junction between KTaO3 and Ag0.5Na0.5TaO3, coherently strained to (001)-oriented BaSn0.5Ti0.5O3 / an ML model of a dielectric-dependent hybrid+SOC (remark: this method failed a lab check) / electron barrier from the first layer into the second: 0.24 eV